Learned estimates of DFT results for known or invented materials (not simulated directly).

Formula; Symmetry; System; Method; Remark; Result
ZnAl2SiN4; Pmc21; -; ML-HSE; -; electronic permittivity 4.4
SiLaAlON glass (19.2 at.% Si, 18.4 at.% La, 2.4 at.% Al, 41.5 at.% O and 18.6 at.% N); -; -; ML-r²SCAN; a learned potential made the glass; formation energy -2.7 eV/atom
SiTaON glass (34 at.% Si, 2.6 at.% Ta, 41.2 at.% O and 22.2 at.% N); -; -; an ML model of a learned potential; -; density 3.0 g/cm³
HoTaO4; Pnc2; interstitial Ho, in the growth that favours it most; ML-r2SCAN with HSE06 band edges; further charges may be stable; formation energy with Fermi level in mid gap 1.4 eV
crystalline Mo3Ti on an a-HfO2 substrate; -; -; ML-r²SCAN; a learned potential made the glass; unrelaxed work of separation 2.9 J/m²
ScNi6Ge6; No. 176; (21-31) facet; ML-r²SCAN; -; surface energy 1.3 J/m2
Ag2TaZn; P3m1; -; ML-r²SCAN; -; energy of formation 0.1 eV/atom
Lu4As4O11S; P1; -; ML-r2SCAN+D4; without LO-TO splitting; top optical phonon 802 cm-1